A neutral O vacancy defect in Li9Ga6B3PO19 (space group P-1) (under oxygen-rich conditions) was studied in ML-r²SCAN, where its ΔEf equals 3.76 eV.

Al3Sb6S6I4Br8 (space group P-1) was studied in ML-HSE, where its estimated energy band gap equals 1.72 eV.

the MgWO4(010)–RuAl(110) interface was studied in ML-r²SCAN+rVV10 (remark: this method failed a lab check), where its work of interfacial separation per unit area equals 0.85 J/m2.

Within ML-r²SCAN, samarium tungsten nitride (Sm2WN4) (space group I4/mmm) (remark: 4f levels left out) is found to have an estimated energy band gap of 0.00 eV.

a-(Na2O)0.353(SiO2)0.496(Al2O3)0.15 was studied in ML-r²SCAN+rVV10 (remark: a learned potential made the glass), where its Young's modulus equals 57 GPa.

Within ML-r²SCAN+U, indium nickel fluoride (In3NiF6) (space group P2_1/c) is found to have an estimated energy band gap of 1.15 eV.

Within ML-r²SCAN, Ag2ZnSnS4 (space group P21) is found to have an electronic dielectric constant of 6.61.

vanadium molybdenum nitride (V5MoN6) (space group P-62m) was studied in ML-r²SCAN, where its plasma energy ħω_p equals 3.06 eV.